Surrogate-model predictions

Calculations on the As_Mg-F_O associate in B1 MgO with ML-DFT-HSE06 (remark: shallow levels aren't counted) yield a transition level below conduction band (-1/-2) of 0.17 eV.
Calculations on interstitial Cu next to interstitial vanadium (V, which isn't a vacancy) in zinc-blende CdTe (F-43m) with ML-DFT-HSE06 (remark: shallow levels aren't counted) yield a transition level below conduction band (+3/+2) of 1.37 eV.
With surrogate DFT-HSE06, we obtain for the Si_C-Co_i associate in diamond (C) (remark: shallow levels aren't counted) a transition level below conduction band (0/-1) of 0.88 eV.
Calculations on Ni on Al's site next to interstitial Cl in rhombohedral LaAlO3 (R-3c) with ML-predicted DFT-HSE06 (remark: shallow levels aren't counted) yield a transition level below conduction band (+3/+2) of 5.19 eV.
Calculations on the Ga_Si-Te_O associate in alpha-quartz SiO2 with estimated DFT-HSE06 (remark: shallow levels aren't counted) yield a transition level below conduction band (0/-1) of 4.24 eV.
With ML-estimated DFT-HSE06, we obtain for the Hf_Ga-Vac_As associate in zinc-blende GaAs (remark: shallow levels aren't counted) a transition level below conduction band (0/-1) of 0.26 eV.
Calculations on the Be_i-Co_i associate in tungstenite (WS2) (P6_3/mmc) with surrogate DFT-HSE06 (remark: shallow levels aren't counted) yield a transition level below conduction band (+1/0) of 0.29 eV.
With ML-DFT-HSE06, we obtain for the Na_In-Sn_In associate in InGaZnO4 (P2/m) (alloy with ordered site occupancy) (remark: shallow levels aren't counted) a transition level below conduction band (0/-1) of 2.36 eV.
With estimated DFT-HSE06, we obtain for the Li_i-Li_i associate in beta-Si3N4 (P6_3/m) (remark: shallow levels aren't counted) a transition level below conduction band (0/-2) of 0.23 eV.
With estimated DFT-HSE06, we obtain for the P_Si-Ti_Si associate in zircon (ZrSiO4) (remark: shallow levels aren't counted) a transition level below conduction band (+1/0) of 1.74 eV.
Calculations on the Al_Hf-Sb_Zr associate in HfZrO4 (Pc) (alloy with ordered site occupancy) with estimated DFT-HSE06 (remark: shallow levels aren't counted) yield a transition level below conduction band (+2/+1) of 5.17 eV.
Calculations on the F_N-Sc_B associate in hexagonal BN with ML-DFT-HSE06 (remark: shallow levels aren't counted) yield a transition level below conduction band (0/-1) of 0.83 eV.
Calculations on Y on Ti's site next to interstitial Cr in anatase TiO2 (I41/amd) with surrogate DFT-HSE06 (remark: shallow levels aren't counted) yield a transition level below conduction band (0/-1) of 0.04 eV.
Calculations on the Lu_Ga-Zn_Ga associate in zinc-blende GaSb (F-43m) with surrogate DFT-HSE06 (remark: shallow levels aren't counted) yield a transition level below conduction band (0/-1) of 0.71 eV.
With estimated DFT-HSE06, we obtain for the La_Al-Zr_Al associate in 2H-AlN (remark: shallow levels aren't counted) a transition level below conduction band (+1/0) of 1.17 eV.
Calculations on the Br_Ge-H_i associate in diamond-cubic Ge with estimated DFT-HSE06 (remark: shallow levels aren't counted) yield a transition level below conduction band (+2/+1) of 0.37 eV.
With surrogate DFT-HSE06, we obtain for Re on B's site next to S on As's site in cubic BAs (F-43m) (remark: shallow levels aren't counted) a transition level below conduction band (+1/-1) of 0.33 eV.
With ML-estimated DFT-HSE06, we obtain for Ge on Y's site next to Mg on Y's site in cubic Y2O3 (Ia-3) (remark: shallow levels aren't counted) a transition level below conduction band (+1/0) of 4.69 eV.
With ML-DFT-HSE06, we obtain for the Si_S-Ta_Mo associate in molybdenite (MoS2) (P6_3/mmc) (remark: shallow levels aren't counted) a transition level below conduction band (0/-1) of 1.07 eV.
With surrogate DFT-HSE06, we obtain for the Al_La-Zn_La associate in hexagonal La2O3 (remark: shallow levels aren't counted) a transition level below conduction band (+2/+1) of 4.7 eV.
Calculations on the Ga_O-O_Ga associate in β-Ga2O3 (C2/m) with ML-estimated DFT-HSE06 (remark: shallow levels aren't counted) yield a transition level below conduction band (+1/0) of 1.33 eV.
Calculations on the I_O-Si_In associate in bixbyite In2O3 with estimated DFT-HSE06 (remark: shallow levels aren't counted) yield a transition level below conduction band (+4/+2) of 2.15 eV.
Calculations on the C_Zr-S_O associate in monoclinic ZrO2 with ML-DFT-HSE06 (remark: shallow levels aren't counted) yield a transition level below conduction band (+4/+2) of 3.29 eV.
Calculations on the Fe_Hf-Sn_Hf associate in HfO2 (Pca2_1) with surrogate DFT-HSE06 (remark: shallow levels aren't counted) yield a transition level below conduction band (+2/+1) of 5.82 eV.